Machine-learning estimates, not calculations

When Fe at the In position complexed with Na at the In position in cubic InP (F-43m, no. 216) is calculated with estimated DFT-HSE06, the binding energy (positive if they attract) (Fe_In(0) + Na_In(-1) → Fe_In–Na_In(-1)) is 0.29 eV.
When Ge at the W position complexed with Se at the S position in 2H-WS<sub>2</sub> is calculated with estimated DFT-HSE06, the binding energy (positive if they attract) (Ge_W(0) + Se_S(0) → Ge_W–Se_S(0)) is -0.08 eV.
When Cl on N's site next to interstitial N in wurtzite GaN (P63mc) is calculated with ML-DFT-HSE06, the binding energy (positive if they attract) (Fermi level at the valence band's top) is -2.81 eV.
When Ga on Zn's site next to Mn on Zn's site in wurtzite ZnO (P63mc) is calculated with ML-estimated DFT-HSE06, the binding energy (positive if they attract) (Ga_Zn(+1) + Mn_Zn(0) → Ga_Zn–Mn_Zn(+1)) is 0.06 eV.
We ran surrogate DFT-HSE06 on Pd on Si's site next to interstitial Mn in diamond cubic Si (Fd-3m) and found that its binding energy (positive if they attract) (between neutral defects) is 1.56 eV.
When Cd at the Mg position complexed with Te at the O position in B1 MgO is calculated with ML-estimated DFT-HSE06, the binding energy (positive if they attract) (Cd_Mg(+1) + Te_O(+3) → Cd_Mg–Te_O(+4)) is 0.01 eV.
We ran ML-DFT-HSE06 on Ti at the Be position complexed with an interstitial Co atom in alpha-BeO and found that its binding energy (positive if they attract) (Ti_Be(0) + Co_i(+1) → Ti_Be–Co_i(+1)) is 0.97 eV.
We ran ML-predicted DFT-HSE06 on W at the Al position complexed with Zr at the Al position in α-Al<sub>2</sub>O<sub>3</sub> (R-3c, no. 167) (remark: shallow levels aren't counted) and found that its transition level above valence band (+2/+1) is 4.57 eV.
We ran surrogate DFT-HSE06 on S at a substitutional site complexed with an interstitial K atom in C (Fd-3m, no. 227) (remark: shallow levels aren't counted) and found that its transition level above valence band (+2/+1) is 2.2 eV.
When Be at the Ti position complexed with In at the Ti position in rutile TiO<sub>2</sub> (P4<sub>2</sub>/mnm, no. 136) is calculated with ML-predicted DFT-HSE06, the binding energy (positive if they attract) (between neutral defects) is 0.63 eV.
We ran ML-predicted DFT-HSE06 on K at the Hf position complexed with Nb at the Hf position in monoclinic HfO<sub>2</sub> (P2<sub>1</sub>/c, no. 14) and found that its binding energy (positive if they attract) (Fermi level at the host's own trapped hole's level) is 0.07 eV.
We ran surrogate DFT-HSE06 on Ag on Si's site next to interstitial H in β-Si3N4 (P63/m) (remark: shallow levels aren't counted) and found that its transition level below conduction band (-2/-4) is 0.45 eV.